Estimates for ideal, clean interfaces

* bismuth oxyfluoride (001) [P4/nmm] on a KPrO$_2$(10$\bar{1}$4) [R$\bar{3}$m] substrate: surrogate r2SCAN+rVV10 ideal work of separation (W$_{sep}$) 0.9 J/m²
* P63/mmc Zr3Al3C5(0001) on P63/mmc Er(10-10): surrogate r2SCAN+rVV10 ideal work of separation (W$_{sep}$) 3.09 J/m²
* calcium chloride (010) [Pnnm] on a lithium niobite (0001) [P6$_3$/mmc] substrate: surrogate r2SCAN+rVV10 ideal work of separation (W$_{sep}$) 0.29 J/m²
* AuSn(10$\bar{1}$0) [P6$_3$/mmc] on a titanium nitride (100) [Fm$\bar{3}$m] substrate: surrogate r2SCAN+rVV10 ideal work of separation (W$_{sep}$) 0.92 J/m²
* Pbcn V2C(010) on Pm-3m TiTc(110): surrogate r2SCAN+rVV10 ideal work of separation (W$_{sep}$) 5 J/m²
* NbIr$_3$(111) [Pm$\bar{3}$m] on a LiTl(110) [Pm$\bar{3}$m] substrate: surrogate r2SCAN+rVV10 ideal work of separation (W$_{sep}$) 2.87 J/m²
* Pm-3m MgPd(111) on I4/mmm In(101): surrogate r2SCAN+rVV10 ideal work of separation (W$_{sep}$) 2.45 J/m²
* Zr$_3$O(10$\bar{1}$1) [R$\bar{3}$c] on a lithium bromide (100) [Fm$\bar{3}$m] substrate: surrogate r2SCAN+rVV10 (remark: this method failed a lab check: work of separation) ideal work of separation (W$_{sep}$) 0.69 J/m²
* BaMoO$_3$(100) [Pm$\bar{3}$m] on a sodium fluoride (100) [Fm$\bar{3}$m] substrate: surrogate r2SCAN+rVV10 (remark: this method failed a lab check: work of separation) ideal work of separation (W$_{sep}$) 0.84 J/m²
* palladium(100) [Fm$\bar{3}$m] on a Co$_2$FeAl(111) [Fm$\bar{3}$m] substrate: surrogate r2SCAN+rVV10 ideal work of separation (W$_{sep}$) 3.84 J/m²
* TiRe(111) [Pm$\bar{3}$m] on a barium calcium tungstate (101) [I4/m] substrate: surrogate r2SCAN+rVV10 (remark: this method failed a lab check: work of separation) ideal work of separation (W$_{sep}$) 1.95 J/m²
* TiW(111) [Fd$\bar{3}$m] [bcc (111)] on an aluminum phosphide (110) [F$\bar{4}$3m] substrate: surrogate r2SCAN+rVV10 (remark: this method failed a lab check: work of separation) ideal work of separation (W$_{sep}$) 3.14 J/m²
* SrSn$_2$As$_2$(0001) [R$\bar{3}$m] on a LaGa$_2$(0001) [P6/mmm] substrate: surrogate r2SCAN+rVV10 ideal work of separation (W$_{sep}$) 1.72 J/m²
* potassium hexachloropalladate(IV) (111) [Fm$\bar{3}$m] on a barium telluride (100) [Fm$\bar{3}$m] substrate: surrogate r2SCAN+rVV10 ideal work of separation (W$_{sep}$) 0.43 J/m²
* tantalum borate (110) [I4$_1$/amd] on an yttrium orthoaluminate (110) [Pnma] substrate: surrogate r2SCAN+rVV10 ideal work of separation (W$_{sep}$) 1.27 J/m²
* I41md TaAs(101) on Pbcn W2C(101): surrogate r2SCAN+rVV10 ideal work of separation (W$_{sep}$) 4.18 J/m²